Learned estimates of DFT results for materials that may not exist.

When the (001) face of BaN3Nb2O3Y in P1 is calculated with ML-DFT (r2SCAN), the surface energy is 1.12 J/m².